Estimated by a model fitted to DFT

crystal, functional, remark, work of separation W_sep [J m⁻²]
Au (111) covered by ZrSi2 (001), estimated r²SCAN+rVV10, -, 2.53
I4/mmm HfH2(112) on P63/mmc WSe2(0001), estimated r²SCAN+rVV10, this method failed a lab check: work of separation, 0.96
Ir3Si4 (100) covered by LaMg3 (100), estimated r²SCAN+rVV10, -, 2.88
SrMg2As2 (0001) covered by Ni3P (110), estimated r²SCAN+rVV10, this method failed a lab check: work of separation, 1.32
Pt5Se4 (001) covered by Au (110), estimated r²SCAN+rVV10, -, 1.43
LaSeF (10-14) covered by Mo2N (001), estimated r²SCAN+rVV10, this method failed a lab check: work of separation, 1.38
As2Se3 (010) covered by AgGaTe2 (110), estimated r²SCAN+rVV10, -, 0.29
cubic BN (110) covered by Cu3Au (100), estimated r²SCAN+rVV10, this method failed a lab check: work of separation, 1.51
Ho (10-10) covered by Pd4S (110), estimated r²SCAN+rVV10, -, 4.35
Na2HgO2 (110) covered by ScAuSn (110), estimated r²SCAN+rVV10, -, 1.65
Pm-3m ThTe(110) on I4/mmm Ba4Sb2O(101), estimated r²SCAN+rVV10, this method failed a lab check: work of separation, 0.82
Ti2GaN (0001) covered by Ag (111), estimated r²SCAN+rVV10, -, 3.68
Ce (111) on a MoN (10−10) (δ-MoN type) substrate, estimated r²SCAN+rVV10, "this method has passed no lab check, and failed one on pairs that react", 3.16
F-43m ZnTe(110) on P-4m2 InGaAs2(001) [zincblende (100)], estimated r²SCAN+rVV10, -, 0.49
Ge2ON2 (110) covered by TiRu (110), estimated r²SCAN+rVV10, this method failed a lab check: work of separation, 2.99
Ba2ZnN2 (001) covered by orthorhombic SrZrO3 (101), estimated r²SCAN+rVV10, -, 2.8